Neural-network predictions for materials that may not exist (not simulated directly)

ML-r2SCAN run on YTiSi2Ir3 (space group P4/mmm, tetragonal) finished: elastic constant (C12) = 162 GPa
ML-r2SCAN run on Tb3Co2RhAl3 (space group P-62m) finished: elastic constant (C12) = 64 GPa
ML-r²SCAN+rVV10 run on GeSbSe2 (space group P21/m, monoclinic) finished: elastic constant (C12) = 19 GPa
ML-r²SCAN+U and HSE06 run on BaCoRuO6 (space group P312, trigonal) finished: elastic constant (C12) = 106 GPa
ML-r2SCAN run on Mg5Rh6In (space group Immm, orthorhombic) finished: elastic constant (C12) = 94 GPa
ML-r2SCAN run on Y5LaAl3 (space group P-62m, hexagonal) finished: elastic constant (C12) = 35 GPa
ML-r2SCAN run on Nb3AgIrRh3 (space group Pmmm, orthorhombic) finished: elastic constant (C12) = 194 GPa
ML-r²SCAN+U+rVV10 run on AlBr2 (space group C2/m, monoclinic) finished: elastic constant (C12) = 7 GPa
ML-r2SCAN run on Zr3Co7B2 (space group R-3m) finished: elastic constant (C12) = 125 GPa
ML-r²SCAN+rVV10 run on Sr3Ag3InTe6 (space group Cmc21) finished: elastic constant (C12) = 27 GPa
ML-r2SCAN run on La11Rh4In9 (space group Cmmm) finished: elastic constant (C12) = 42 GPa
ML-r²SCAN+rVV10 run on Ti2SnTe3Se3 (space group P63/mcm, hexagonal) finished: elastic constant (C12) = 32 GPa
ML-r²SCAN+rVV10 run on P7H9Cl4Hg2NO (space group P-1, triclinic) finished: elastic constant (C12) = 10 GPa
ML-r2SCAN run on LaSnOSe2 (space group P4/nmm, tetragonal) finished: elastic constant (C12) = 48 GPa
ML-r2SCAN run on Ba2Sr5Zn (space group Pbam, orthorhombic) finished: elastic constant (C12) = 7 GPa
ML-r2SCAN run on Ge2Zn2SbP (space group P3m1) finished: elastic constant (C12) = 48 GPa